Estimated by a model fitted to DFT

Within surrogate r2SCAN+rVV10, Hf(0001) on S-ended Ti2SC(0001) (211 MAX structure) (remark: this method has passed no lab check, and failed one on pairs that react) is found to have a W_sep of 3.46 J/m².
the Ni3S2 (10-11) (R32)/Ir3Ge7 (100) (Im-3m) interface was studied in surrogate r2SCAN+rVV10, where its W_sep equals 1.55 J/m².
Within surrogate r2SCAN+rVV10, P4/mmm Sr2Nb5O9(001) on I41/amd ZrSiO4(110) (remark: this method failed a lab check: work of separation) is found to have a W_sep of 1.2 J/m².
Within surrogate r2SCAN+rVV10, the TbMg (100) (Pm-3m)/LaRh (010) (Cmcm) interface is found to have a W_sep of 1.36 J/m².
Within surrogate r2SCAN+rVV10, P63/mcm Ta5N6(0001) on P63/mmc Re(10-11) is found to have a W_sep of 3.24 J/m².
the Rh2P (100) (Fm-3m)/ZnS (110) (F-43m) interface was studied in surrogate r2SCAN+rVV10 (remark: this method failed a lab check: work of separation), where its W_sep equals 2.03 J/m².
Within surrogate r2SCAN+rVV10, Pm-3m SrZrO3(110) on F-43m CdSe(110) is found to have a W_sep of 1.15 J/m².
Pm-3m BaSnO3(100) on R-3m NiCl2(0001) was studied in surrogate r2SCAN+rVV10, where its W_sep equals 0.4 J/m².
the YPt2 (111) (Fd-3m)/Au (100) (Fm-3m) interface was studied in surrogate r2SCAN+rVV10, where its W_sep equals 3.32 J/m².
Within surrogate r2SCAN+rVV10, the LuIr2 (111) (Fd-3m)/Si (100) (Fd-3m) interface (remark: this method failed a lab check: work of separation) is found to have a W_sep of 3.81 J/m².
P63/mmc Ru2B3(10-10) on Pm-3m SrMg(110) was studied in surrogate r2SCAN+rVV10, where its W_sep equals 2.64 J/m².
Within surrogate r2SCAN+rVV10, Pm-3m NbIr3(110) on Pnma PtGe(001) is found to have a W_sep of 4.02 J/m².
Within surrogate r2SCAN+rVV10, the Ag (110) (Fm-3m)/WN (10-12) (P-6m2) interface is found to have a W_sep of 2.62 J/m².
the PaAs2 (001) (P4/nmm)/ScNiBi (110) (F-43m) interface was studied in surrogate r2SCAN+rVV10 (remark: this method failed a lab check: work of separation), where its W_sep equals 1.38 J/m².
Within surrogate r2SCAN+rVV10, the YPd3 (100) (Pm-3m)/Co3O4 (100) (Fd-3m) interface (remark: this method failed a lab check: work of separation) is found to have a W_sep of 4.44 J/m².
Within surrogate r2SCAN+rVV10, the Al (111) (Fm-3m)/Sn2S3 (001) (Pnma) interface (remark: this method failed a lab check: work of separation) is found to have a W_sep of 0.78 J/m².